scandium telluride (Sc$_{3}$Te$_{4}$) (space group C2/m, monoclinic)
functional: ML-r2SCAN meta-GGA
reflectance (550 nm): 35.3 %

Sn5Co4Ir (space group P4/mmm)
functional: ML-r2SCAN meta-GGA
elastic constant (C12): 95 GPa

Pnnm CrB$_{4}$(100)/P2/c GdTaO$_{4}$(001) junction
functional: ML-r2SCAN+rVV10
shortest distance across: 1.69 Å

ZnInAlTe2Se2 (space group P1), at 300 K
functional: ML-r2SCAN+rVV10
four phonon percent of heat carrying phonons scattering: 8.4